Surrogate-model predictions

With ML-predicted r2SCAN+rVV10, we obtain for Fd-3m SrPd2(111) on R-3m RbHoSe2(10-14) (remark: this method failed a lab check: work of separation) a work of separation of 0.99 J/m².
With ML-predicted r2SCAN+rVV10, we obtain for pyrite-type RuSe$_2$(100) grown on tetragonal ZrO$_2$(001) a work of separation of 0.33 J/m².
Calculations on cubic TbHg(100) grown on orthorhombic ZrGe$_2$(021) with ML-predicted r2SCAN+rVV10 yield a work of separation of 2.57 J/m².
With ML-predicted r2SCAN+rVV10, we obtain for Al(001) on top of Sr$_2$TiO$_4$(001) (remark: this method failed a lab check: a work of adhesion's change between two substrates) a work of separation of 1.03 J/m².
With ML-predicted r2SCAN+rVV10, we obtain for β-WP$_2$(111) grown on orthorhombic YSi(010) a work of separation of 2.39 J/m².
With ML-predicted r2SCAN+rVV10, we obtain for CsCl-type ThTe(110) grown on palmierite-type Ba$_3$P$_2$O$_8$(0001) (remark: this method failed a lab check: work of separation) a work of separation of 0.55 J/m².
With ML-predicted r2SCAN+rVV10, we obtain for fluorite-type PrH$_2$(110) grown on cubic InSb(110) (remark: this method failed a lab check: work of separation) a work of separation of 1.12 J/m².
With ML-predicted r2SCAN+rVV10, we obtain for cubic NiAl(111) grown on tetragonal Sr$_2$ZnN$_2$(110) (remark: this method failed a lab check: work of separation) a work of separation of 2.15 J/m².
With ML-predicted r2SCAN+rVV10, we obtain for Im-3m Ta(110) on P-3m1 La2O2S(01-11) (remark: this method failed a lab check: work of separation) a work of separation of 1.69 J/m².
With ML-predicted r2SCAN+rVV10, we obtain for α-Li$_3$N(10$\bar{1}$0) grown on cubic PbTiO$_3$(110) a work of separation of 1.76 J/m².
Calculations on hexagonal Zr$_5$Al$_3$C(0001) grown on rhombohedral RbYS$_2$(0001) with ML-predicted r2SCAN+rVV10 (remark: this method failed a lab check: work of separation) yield a work of separation of 0.65 J/m².
With ML-predicted r2SCAN+rVV10, we obtain for orthorhombic FeB(110) grown on orthorhombic ZrSi(111) a work of separation of 3.12 J/m².
Calculations on Fm-3m Pt(111) on P-3m1 Li2CeP2(0001) with ML-predicted r2SCAN+rVV10 (remark: this method failed a lab check: work of separation) yield a work of separation of 1.98 J/m².
With ML-predicted r2SCAN+rVV10, we obtain for tetragonal W$_5$Si$_3$(110) grown on trigonal MgI$_2$(01$\bar{1}$1) (remark: this method failed a lab check: work of separation) a work of separation of 0.93 J/m².
Calculations on chalcopyrite CuAlTe$_2$(110) grown on cubic Rb$_2$Te(110) with ML-predicted r2SCAN+rVV10 yield a work of separation of 0.51 J/m².
Calculations on AlB2-type YbSi$_2$(11$\bar{2}$1) grown on cubic BaS(100) with ML-predicted r2SCAN+rVV10 (remark: this method failed a lab check: work of separation) yield a work of separation of 0.79 J/m².
Calculations on cubic LaPb$_3$(100) grown on fcc Al(111) with ML-predicted r2SCAN+rVV10 yield a work of separation of 1.55 J/m².
With ML-predicted r2SCAN+rVV10, we obtain for Fm-3m Pt(110) on Fd-3m LaPt2(110) a work of separation of 4.39 J/m².
With ML-predicted r2SCAN+rVV10, we obtain for rhombohedral Pd$_{20}$Te$_7$(11$\bar{2}$0) grown on orthorhombic HfSi(001) a work of separation of 3.23 J/m².
Calculations on RuAl(110) on top of OsO$_2$(101) with ML-predicted r2SCAN+rVV10 (remark: this method has passed no lab check, and failed one on pairs that react) yield a work of separation of 3.21 J/m².
With ML-predicted r2SCAN+rVV10, we obtain for hexagonal Sr(10$\bar{1}$1) grown on hexagonal TiSe(10$\bar{1}$0) a work of separation of 1.14 J/m².
With ML-predicted r2SCAN+rVV10, we obtain for cubic CdTe(100) grown on cubic RbCaF$_3$(100) a work of separation of 0.5 J/m².
With ML-predicted r2SCAN+rVV10, we obtain for orthorhombic Ru$_5$Si$_3$(010) grown on orthorhombic BaTiO$_3$(100) (remark: this method failed a lab check: work of separation) a work of separation of 1.97 J/m².
Calculations on hexagonal Tm(10$\bar{1}$1) grown on cubic CaO(100) with ML-predicted r2SCAN+rVV10 (remark: this method failed a lab check: work of separation) yield a work of separation of 1.2 J/m².
Calculations on bcc W(111) grown on orthorhombic BiTi$_8$O$_7$(010) with ML-predicted r2SCAN+rVV10 yield a work of separation of 3.29 J/m².
With ML-predicted r2SCAN+rVV10, we obtain for cubic TiW(100) [bcc (100)] grown on cubic TaN(100) a work of separation of 5.44 J/m².
Calculations on C2/m TaAs2(20-1) on I222 Ag2BaSnS4(001) with ML-predicted r2SCAN+rVV10 (remark: this method failed a lab check: work of separation) yield a work of separation of 0.82 J/m².
Calculations on orthorhombic MoP$_2$(010) grown on orthorhombic ZrPtGe(100) with ML-predicted r2SCAN+rVV10 yield a work of separation of 3.19 J/m².
Calculations on A15 Nb$_3$Au(111) grown on rhombohedral MoS$_2$(0001) with ML-predicted r2SCAN+rVV10 (remark: this method failed a lab check: work of separation) yield a work of separation of 1.48 J/m².
With ML-predicted r2SCAN+rVV10, we obtain for CuAu(101) on top of MgWO$_4$($\bar{1}$11) (remark: this method failed a lab check: a work of adhesion's change between two substrates) a work of separation of 0.6 J/m².
Calculations on tetragonal Hf$_3$Si$_2$(110) grown on ZrSi2-type HfGe$_2$(010) with ML-predicted r2SCAN+rVV10 yield a work of separation of 4.03 J/m².
With ML-predicted r2SCAN+rVV10, we obtain for cubic TbHg(111) grown on bcc W(111) a work of separation of 3.57 J/m².